ML-r²SCAN predicts that SrAg4In4 (P42/nmc) has a formation energy of -0.2 eV per atom.